Machine-learning estimates, not calculations

crystal  method  remark  work of separation W_sep [J m-2]
Pd₃Sn(100) (Pm-3m) on a LaCuOSe(102) (P4/nmm) substrate  ML-r2SCAN+rVV10  this method failed a lab check: work of separation  1.7
Pm-3m AuZn(110) on I4/mcm Nb5Ge3(211)  ML-r2SCAN+rVV10  -  2.8
CrB₄(101) (Pnnm) on an Al(100) (Fm-3m) substrate  ML-r2SCAN+rVV10  -  2.6
ZrPtGe(001) (Pnma) on a Sr₂NI(11-20) (R-3m) substrate  ML-r2SCAN+rVV10  this method failed a lab check: work of separation  1.2
Cu₂ZnGeSe₄(001) (I-42m) on a SnO(001) (P4/nmm) substrate  ML-r2SCAN+rVV10  -  0.7
TiSi(001) (Pnma) on a ScS(100) (Fm-3m) substrate  ML-r2SCAN+rVV10  -  1.4
Fe(100) (Im-3m) on a BeAl₂O₄(100) (Pnma) substrate  ML-r2SCAN+rVV10  this method failed a lab check: work of separation  1.8
MgPd(111) (Pm-3m) on a ScS(100) (Fm-3m) substrate  ML-r2SCAN+rVV10  -  1.8
Sr₃SnO(110) (Pm-3m) on a TiN(100) (Fm-3m) substrate  ML-r2SCAN+rVV10  -  0.6
MoO₂(101) (P4₂/mnm) on a RuO₂(100) (P4₂/mnm) substrate  ML-r2SCAN+rVV10  -  1.8
W(110) on an antifluorite-structured Li₂O(110) substrate  ML-r2SCAN+rVV10  this method failed a lab check: a work of adhesion's change between two substrates  1.6
CuAl₂(211) (I4/mcm) on a La(0001) (P6₃/mmc) substrate  ML-r2SCAN+rVV10  -  2.6
P4/nmm LaOCl(001) on P212121 KAs(001)  ML-r2SCAN+rVV10  -  0.3
YPt₂(110) (Fd-3m) on a BaSiO₃(001) (P2₁2₁2₁) substrate  ML-r2SCAN+rVV10  this method failed a lab check: work of separation  0.9
CuAl(10-1) (C2/m) on a MgPd(100) (Pm-3m) substrate  ML-r2SCAN+rVV10  -  3.6
Pnma SrRuO3(100) on P-3m1 Co2AlSi2(11-20)  ML-r2SCAN+rVV10  -  2.2
ZrSe₃(001) (P2₁/m) on a GaP(100) (F-43m) substrate  ML-r2SCAN+rVV10  -  0.3
Al₂O₃(01-12) (R-3c) on an OsAl₂(001) (I4/mmm) substrate  ML-r2SCAN+rVV10  -  1.4
Ta₃B₂(111) (P4/mbm) on a B₆O(10-11) (R-3m) substrate  ML-r2SCAN+rVV10  this method failed a lab check: work of separation  4
P42/mnm CrO2(101) on P-3m1 CaI2(0001)  ML-r2SCAN+rVV10  this method failed a lab check: work of separation  0.3
Au(111) (Fm-3m) on a TiGe₂(001) (Fddd) substrate  ML-r2SCAN+rVV10  -  2.3
Pm-3m LaMg(100) on Immm K2PtS2(011)  ML-r2SCAN+rVV10  this method failed a lab check: work of separation  0.7
InN(10-10) (P6₃mc) on an InS(101) (Pnnm) substrate  ML-r2SCAN+rVV10  -  1.3
Ti₂O(0001) (P-3m1) on a Fe₂O₃(0001) (R-3c) substrate  ML-r2SCAN+rVV10  this method failed a lab check: work of separation  3.8